Machine-learning estimates, not calculations

Q: What does ML-estimated HSE06 give for the Br_O-H_i complex in θ-Al2O3?
A: The binding energy (positive if they attract) (Br_O(+1) + H_i(+1) → Br_O–H_i(+2)) is -0.27 eV.

Q: What does ML-estimated HSE06 give for vanadium at an interstitial site complexed with silicon substituting for tin in rutile SnO2?
A: The binding energy Eb (neutral defects, energy released on pairing) is 0.91 eV.

Q: What does surrogate HSE06 give for a complex of a K_La substitution and Sn replacing an Al atom in rhombohedral LaAlO3 in R-3c?
A: The binding energy (positive if they attract) (between neutral defects) is 4.66 eV.

Task: estimate the ML-HSE06 result for Mg at a Mo site paired with O substituting for S in molybdenite (MoS2) in P63/mmc.
Answer: binding energy for all-neutral constituents 0.86 eV

Task: estimate the ML-estimated HSE06 result for Se substituting for O and the S_O substitutional defect on neighbouring sites in β-Ga2O3 in C2/m.
Answer: equilibrium binding energy at the host's own trapped hole's level -2.91 eV

Task: estimate the ML-estimated HSE06 result for a complex of Cl replacing a C atom and Zn substituting for C in 4H-SiC in P63mc.
Answer: binding energy of the pair in charge state -1 1.47 eV

Q: What does surrogate HSE06 give for La on Si's site next to Ti on Si's site in sinoite (Si2N2O)?
A: The neutral complex dissociation energy is 0.54 eV.

Task: estimate the ML-predicted HSE06 result for an extra Cl atom between lattice sites immediately neighbouring the Mo-on-La substitution in hexagonal La2O3.
Answer: binding energy (Fermi level at the conduction band's bottom) 0.5 eV

Task: estimate the surrogate HSE06 result for W occupying one In site paired with the In_O substitutional defect at nearest-neighbour distance in bixbyite In2O3.
Answer: pair binding energy at total charge +1 2.71 eV

Q: What does estimated HSE06 give for the K_i-Li_i pair in α-quartz SiO2?
A: The defect-pair binding energy for K_i(+1) + Li_i(+1) → K_i–Li_i(+2) is -1.02 eV.

Q: What does ML-HSE06 give for a single Ga atom replacing Sn with a single S atom replacing O as its nearest neighbour in α-SnO in P4/nmm?
A: The neutral binding energy is 0.27 eV.

Q: What does ML-estimated HSE06 give for Ga at a N site paired with substitutional Zn on the Al sublattice in wurtzite AlN?
A: The binding energy (positive if they attract) (Ga_N(0) + Zn_Al(-1) → Ga_N–Zn_Al(-1)) is 0.48 eV.

Q: What does estimated HSE06 give for the Ti-on-B substitution immediately neighbouring the Br_N substitutional defect in hexagonal BN?
A: The reaction energy gain for Br_N(+2) + Ti_B(0) → Br_N–Ti_B(+2) is 1.11 eV.

Q: What does ML-predicted HSE06 give for a complex of Zr substituting for Ga and interstitial Na in zinc-blende GaSb in F-43m?
A: The reaction energy gain for Zr_Ga(+1) + Na_i(+1) → Zr_Ga–Na_i(+2) is -0.17 eV.

Q: What does ML-HSE06 give for a F_i interstitial beside gallium in place of one zinc atom in wurtzite ZnO?
A: The binding energy of the neutral pair is 2.57 eV.

Task: estimate the estimated HSE06 result for interstitial H paired with a single C interstitial at nearest-neighbour distance in germanium.
Answer: Fermi-level-dependent binding energy at mid-gap 2.01 eV

Task: estimate the ML-predicted HSE06 result for interstitial sodium beside arsenic substituting for silicon in diamond cubic Si in Fd-3m.
Answer: binding energy associated with As_Si(+1) + Na_i(+1) + 2 e⁻ → As_Si–Na_i(0) 0.09 eV

Task: estimate the ML-estimated HSE06 result for a complex of tantalum on the gallium site and tantalum substituting for gallium in alpha-GaN.
Answer: binding energy (positive if they attract) (Ta_Ga(+1) + Ta_Ga(+2) → Ta_Ga–Ta_Ga(+3)) -0.6 eV

Task: estimate the ML-estimated HSE06 result for a complex of substitutional oxygen on the carbon sublattice and titanium replacing a carbon atom in diamond (C).
Answer: binding energy (positive if they attract) (O_C(-1) + Ti_C(0) → O_C–Ti_C(-1)) 4.33 eV

Task: estimate the ML-predicted HSE06 result for the nearest-neighbour configuration of the Na_i defect and a single Co interstitial in monoclinic ZrO2.
Answer: association energy for Co_i(0) + Na_i(+1) → Co_i–Na_i(+1) 0.15 eV

Task: estimate the ML-HSE06 result for Te replacing a N atom beside Nb substituting for Si in β-Si3N4.
Answer: neutral-state association energy 2.55 eV

Task: estimate the estimated HSE06 result for interstitial Na with W on the Ga sublattice as its nearest neighbour in zinc-blende GaAs in F-43m.
Answer: binding energy (positive if they attract) (W_Ga(+1) + Na_i(+1) → W_Ga–Na_i(+2)) -0.12 eV

Q: What does ML-estimated HSE06 give for the K_Hf-V_Hf pair in monoclinic HfO2?
A: The defect-pair binding energy for K_Hf(-3) + v_Hf(0) → K_Hf–v_Hf(-3) is 2.06 eV.

Q: What does ML-estimated HSE06 give for As on Te's site next to interstitial Co in zinc-blende CdTe in F-43m?
A: The binding energy (positive if they attract) (As_Te(-1) + Co_i(+2) → As_Te–Co_i(+1)) is 0.86 eV.

Q: What does ML-HSE06 give for Nb on Ce's site next to Sc on Ce's site in fluorite CeO2?
A: The neutral-state association energy is 2.73 eV.

Task: estimate the ML-HSE06 result for Mo on Ge's site next to W on Ge's site in hexagonal GeO2.
Answer: neutral complex dissociation energy 0.52 eV

Q: What does ML-HSE06 give for the B_In-Li_i complex in zinc-blende InP in F-43m?
A: The binding energy for B_In(0) + Li_i(+1) → B_In–Li_i(+1) is 0.02 eV.

Task: estimate the estimated HSE06 result for Y occupying one In site in the first coordination shell of a single Mg atom replacing Ga in crystalline InGaZnO4, with Ga and Zn ordered in rows.
Answer: fixed-charge binding energy (q = +1) 0.15 eV

Task: estimate the surrogate HSE06 result for the first-neighbour pair formed by Cu occupying one W site and Sr occupying one W site in 2H-WSe2 in P63/mmc.
Answer: neutral binding energy 1.45 eV

Q: What does ML-HSE06 give for the nearest-neighbour configuration of substitutional B on the Zn site and In at a site normally held by Zn in ZnTe in F-43m?
A: The binding energy for E_F pinned at the valence band's top is -0.13 eV.

Task: estimate the estimated HSE06 result for the Ga_Al-N_i complex in zinc-blende AlAs.
Answer: binding energy when E_F lies at mid-gap 0.11 eV

Q: What does estimated HSE06 give for K on Si's site next to Re on Ge's site in zinc-blende SiGe in F-43m (an ordered alloy)?
A: The binding energy (positive if they attract) (K_Si(-1) + Re_Ge(+1) → K_Si–Re_Ge(0)) is 2.2 eV.